{"formula": "MgGa5", "sg": "Cmmm", "xc": "ML-HSE06", "estimated band gap [eV]": 0.0}